Wherever a method is named below, the value is a machine-learned estimate of what it would give, not a calculation or measurement. Some random noise has been added.

With exchange and correlation described by ML-estimated hybrid DFT (HSE06), the neutral-pair binding energy (positive when the pair is more stable than its separate neutral parts) for ML MoS2 containing the As_Mo substitutional defect and chlorine occupying one S site as nearest neighbours is about 2.7 eV.
The ML-estimated DFT (r2SCAN) result for the segregation energy per atom (most stable interface position minus a position inside the semiconductor) of substitutional arsenic at the interface that Si(110) forms with Zr5Te4 (relaxed from COD 8101423) (remark: an idealized interface) is -0.9 eV.
For a system consisting of the (Cl<sub>O</sub>–Zn<sub>i</sub>) defect complex in C-type scandium(III) oxide, the ML-estimated hybrid DFT (HSE06) complex binding energy (neutral defects, isolated defects minus complex) is about -0.7 eV.
The short answer is that the ML-estimated DFT (r2SCAN) work of separation after relaxation for an overlayer of Bi(0001) on CoSi2(110) (fluorite type) with 5.9 atoms/nm² of sulfur at the buried interface (remark: not checked against measurements) is 0.15 J/m².
The entry for a vacancy whose nearest neighbours include one Sn and three As in diamond cubic Si (Fd-3m) records the ML-estimated hybrid DFT (HSE06) overall cluster binding energy (all species neutral, positive when more stable than the fully separated parts) as 5.7 eV.
Within the ML-estimated DFT (r2SCAN) approximation, the dopant segregation energy (positive if the dopant prefers the semiconductor interior to every interface site) for one tantalum atom in an interstitial position at the plane of contact between Zr5Te4 and Si(001) (remark: an idealized interface) takes the value -3.02 eV.
The ML-estimated hybrid DFT (HSE06) data give the binding energy (positive if they attract) (between neutral defects) for a molybdenum–ruthenium defect pair (Mo_i–Ru_Hf) in monoclinic hafnium oxide as 6.4 eV.
For the relaxed adhesion energy (work per area to split the interface, minimized over which surface keeps the impurity) of ZrO2(-111) (baddeleyite structure) coated with Pd(001), with 1/4 ML of phosphorus at the boundary (remark: this method failed a lab check: a work of adhesion's change between two substrates), ML-estimated r²SCAN+rVV10 yields 1.0 J/m².
Estimated relaxed work of separation (cost per unit area of detaching the film, with the impurity on the more favourable face) for Ni(111)/ZrN(110) (rock salt type) with fluorine at a coverage of 0.59 ML between film and substrate (remark: this method has passed no lab check, and failed one on pairs that react) (ML-estimated r²SCAN+rVV10): about 0.70 J/m².
